Estimates, from a fitted model

ML-estimated formation enthalpy [eV per atom]
AcO2 = -3.36
U0.76Ti2.24O6 = -3.39
U2Sb7Ga2Mo5 = -0.32
Cs3Rb2Nd3U2S13 = -1.84
CaPuO3 = -3.47
Th2O3 (P-3m1, No. 164) = -3.73
UY3As2P3 = -1.45
PuGeO4 = -2.75
Ba3U2GaAs7 = -1.07
H8N2O4U = -1.16
AcI3 = -1.88
ThSi3 = -0.49
ThBrN = -2.23
Li2Th = 0.01
Mg3U3Sb6P2 = -0.67
NpGe = -0.53